Surrogate-model predictions

{"compound": "I-43d Cu15Si4(100) on Pm-3m Ti3AlC(100)", "method": "estimated r²SCAN+rVV10", "ideal work of separation [J m⁻²]": 3.1}
{"compound": "HoRh(110) [Pm-3m] grown on LiH(100) [Fm-3m]", "method": "estimated r²SCAN+rVV10", "remark": "this method failed a lab check: work of separation", "ideal work of separation [J m⁻²]": 1.1}
{"compound": "IrGe4(10-11) [P3_121] grown on MgPd(100) [Pm-3m]", "method": "estimated r²SCAN+rVV10", "ideal work of separation [J m⁻²]": 2.89}
{"compound": "SrWO4(101) [I4_1/a] grown on La2O3(0001) [P-3m1]", "method": "estimated r²SCAN+rVV10", "ideal work of separation [J m⁻²]": 0.76}
{"compound": "Sc(0001) coating on Ti-ended PbTiO3(100) (tetragonal perovskite structure)", "method": "estimated r²SCAN+rVV10", "remark": "this method failed a lab check: a work of adhesion's change between two substrates", "ideal work of separation [J m⁻²]": 3.04}
{"compound": "Ru2B3(10-12) [P6_3/mmc] grown on MnF2(100) [P4_2/mnm]", "method": "estimated r²SCAN+rVV10", "remark": "this method failed a lab check: work of separation", "ideal work of separation [J m⁻²]": 1.11}
{"compound": "Na(110) [Im-3m] grown on SrP(10-10) [P-62m]", "method": "estimated r²SCAN+rVV10", "remark": "this method failed a lab check: work of separation", "ideal work of separation [J m⁻²]": 0.79}
{"compound": "P4/mbm Ta3B2(100) on Pm-3m TiIr3(110)", "method": "estimated r²SCAN+rVV10", "ideal work of separation [J m⁻²]": 6.18}
{"compound": "P63/mmc Ti3SiC2(0001) on P63/mmc Er(0001)", "method": "estimated r²SCAN+rVV10", "ideal work of separation [J m⁻²]": 3.95}
{"compound": "PaAs(100) [Fm-3m] grown on TiTc(100) [Pm-3m]", "method": "estimated r²SCAN+rVV10", "ideal work of separation [J m⁻²]": 4.37}
{"compound": "ZnGa2Te4(001) [I-4] grown on Na3AgO2(110) [Ibam]", "method": "estimated r²SCAN+rVV10", "ideal work of separation [J m⁻²]": 1.24}
{"compound": "Nb3Sn(110) [Pm-3n] grown on RuAl(111) [Pm-3m]", "method": "estimated r²SCAN+rVV10", "ideal work of separation [J m⁻²]": 5.64}
{"compound": "ZrTe2(0001) [P-3m1] grown on Na(100) [Im-3m]", "method": "estimated r²SCAN+rVV10", "ideal work of separation [J m⁻²]": 0.89}
{"compound": "MgCu2(111) [Fd-3m] grown on InAs(111)A [F-43m]", "method": "estimated r²SCAN+rVV10", "remark": "this method failed a lab check: work of separation", "ideal work of separation [J m⁻²]": 1.74}
{"compound": "R-3m Y2C(10-14) on I4/mmm Ca2ZnN2(001)", "method": "estimated r²SCAN+rVV10", "remark": "this method failed a lab check: work of separation", "ideal work of separation [J m⁻²]": 2.32}
{"compound": "Au(001) coating on SrVO3(110) (cubic perovskite structure)", "method": "estimated r²SCAN+rVV10", "remark": "this method has passed no lab check, and failed one on pairs that react", "ideal work of separation [J m⁻²]": 0.85}
{"compound": "I4/mmm ZrH2(101) on P4mm BaTiO3(100)", "method": "estimated r²SCAN+rVV10", "remark": "this method failed a lab check: work of separation", "ideal work of separation [J m⁻²]": 1.71}
{"compound": "HoTl(100) [Pm-3m] grown on WSi2(110) [I4/mmm]", "method": "estimated r²SCAN+rVV10", "ideal work of separation [J m⁻²]": 3.24}
{"compound": "IrGe(001) [Pnma] grown on TiAl3(001) [I4/mmm]", "method": "estimated r²SCAN+rVV10", "ideal work of separation [J m⁻²]": 3.43}
{"compound": "Pb(100) [Fm-3m] grown on AlB2(10-11) [P6/mmm]", "method": "estimated r²SCAN+rVV10", "ideal work of separation [J m⁻²]": 1.04}
{"compound": "P-3m1 PtSe2(0001) on P213 RuSi(110)", "method": "estimated r²SCAN+rVV10", "remark": "this method failed a lab check: work of separation", "ideal work of separation [J m⁻²]": 0.97}
{"compound": "P63/mmc Ti2AlC(0001) on Fm-3m PbSe(110)", "method": "estimated r²SCAN+rVV10", "remark": "this method failed a lab check: work of separation", "ideal work of separation [J m⁻²]": 2.61}
{"compound": "Pd(110) [Fm-3m] grown on Sr2PdO3(001) [Immm]", "method": "estimated r²SCAN+rVV10", "remark": "this method failed a lab check: work of separation", "ideal work of separation [J m⁻²]": 1.6}
{"compound": "NbGa3(112) [I4/mmm] grown on MgB2(0001) [P6/mmm]", "method": "estimated r²SCAN+rVV10", "ideal work of separation [J m⁻²]": 3.84}